Estimated by a model fitted to DFT

Q: What does ML-predicted HSE06 give for C at a site normally held by Hf in the first coordination shell of the I-on-O substitution in monoclinic HfO2?
A: The binding energy for C_Hf(+2) + I_O(+3) → C_Hf–I_O(+5) is 3.54 eV.